Output of a DFT surrogate for possibly hypothetical materials (not first-principles results):

Calculations on Pu2SeS [R-3m] with ML-r2SCAN yield an electron-phonon resistivity at 300 K of 56 uOhm cm.